Estimated by a model fitted to DFT

Compound  Theory  Work of separation W_sep [J m-2]
cubic AcH₂(111) deposited on cubic Ir(111)  ML-estimated r2SCAN+rVV10  3.4